compound, symmetry, method, elastic constant (C33) [GPa]
BaCdTe2, I-42d, ML-r2SCAN+rVV10, 31
CaLaRh2In4, Amm2, ML-r2SCAN, 104
BaSiWO6, P-31c, ML-r2SCAN, 121
Nb4Ni4Al7, I4/mmm, ML-r2SCAN, 297
Sr3Th3Mg9Ga2Au3, I4mm, ML-r2SCAN, 74
Sc2Zn3Fe9MoW3, Cm, ML-r2SCAN, 266
Ti2VPt5, P4/mmm, ML-r2SCAN, 353
Sc3N2, P-3m1, ML-r2SCAN, 267
In2Ga12SeS13, C2, ML-r2SCAN, 60
Ca2Fe4SnGa3, P-4m2, ML-r2SCAN, 120
Sc3Ru3GeP2, P-62m, ML-r2SCAN, 287
Y5RuSn2, Pbam, ML-r2SCAN, 99
VAuMn, P4mm, ML-r2SCAN, 169
Co4As3P, Cmmm, ML-r2SCAN, 277
La3PN2, Pmmn, ML-r2SCAN, 128
Ta2Pd4InMg3, P-4m2, ML-r2SCAN, 155